ML-r2SCAN meta-GGA predicts that crystalline Ru3Nb on amorphous HfO2 (remark: a learned potential made the glass; this method failed a lab check) has an effective work function of 4.28 eV.